Predictions of a model fitted to DFT (not simulated directly):

compound, space group, case, functional, remark, ionisation energy of the defect's deepest level with respect to the closer band edge [eV]
o-Zr3N4, -, Se(Zr), "ML-r2SCAN, against HSE06's band edges", -, 0.7
LiZn2InTe4, No. 31, Pt(Zn), "ML-r2SCAN, against HSE06's band edges", -, 0.8
TiV2O7, No. 205, Nb(V), "ML-r2SCAN, against HSE06's band edges", -, 0.6
Be2GaGe2N5, No. 36, B(Ge), "ML-r2SCAN, against HSE06's band edges", -, 0.7
Li4TaNb3O12, No. 146, Mg(Nb), "ML-r2SCAN, against HSE06's band edges", -, 1.8
InAlN2, No. 26, Cd(Al), "ML-r2SCAN, against HSE06's band edges", -, 0.7
ZrSn2O6, P-31m, interstitial Cu, "ML-r2SCAN, against HSE06's band edges", -, 2.1
Bi3ScO6, No. 148, In(Bi), "ML-r2SCAN, against HSE06's band edges", -, 0.9
Ag2CdSiTeS3, Cm, Cr on Ag's site, "ML-r2SCAN, against HSE06's band edges", -, 0.5
CuHg2Be2InSe6, No. 5, Si(i), "ML-r2SCAN+rVV10, against HSE06's band edges", -, 0.47
Ba2ErBiO6, No. 12, Mg(Bi), "ML-r2SCAN, against HSE06's band edges", 4f levels left out, 1.4
Cu2HgGeTeS3, No. 8, Mg(Cu), "ML-r2SCAN, against HSE06's band edges", -, 0.11
Zn2Al2Se5, No. 36, As(Se), "ML-r2SCAN, against HSE06's band edges", -, 1.0
Cd4ZnO5, No. 160, Cu(Cd), "ML-r2SCAN, against HSE06's band edges", -, 0.34
zircon (ZrSiO4), -, La(Zr), "ML-r2SCAN, against HSE06's band edges", -, 1.0
CdZn2Be2S5, No. 1, Sb(S), "ML-r2SCAN+rVV10, against HSE06's band edges", -, 1.7
Ba4OS3, No. 31, Pd(O), "ML-r2SCAN, against HSE06's band edges", -, 1.2
Bi2Se3, No. 14, Pt(Bi), "ML-r2SCAN+rVV10, against HSE06's band edges", -, 0.6
As2O5, No. 19, N(O), "ML-r2SCAN, against HSE06's band edges", -, 1.5
Ti2(CN2)N2, No. 164, vanadium dopant on a titanium site, "ML-r2SCAN, against HSE06's band edges", -, 0.8
Zn2SnTiN4, Pmn21, As on Sn's site, "ML-r2SCAN, against HSE06's band edges", -, 0.5
NaNd5Se8, No. 82, Sb(Se), "ML-r2SCAN+rVV10, against HSE06's band edges", 4f levels left out, 1.0
YSc3O6, No. 11, Mg(Sc), "ML-r2SCAN, against HSE06's band edges", -, 0.7
CuInSnSe4, No. 82, H(i), "ML-r2SCAN, against HSE06's band edges", -, 0.28